Values estimated by a neural network.

| Compound | Space group | Method | Young's modulus [GPa] |
|---|---|---|---|
| monoclinic La2Zr4Ti2N9 | C2/m | ML-DFT-PBEsol | 312 |
| tetragonal NaBe10AsP6 | P42/nmc | ML-DFT (r2SCAN) | 131 |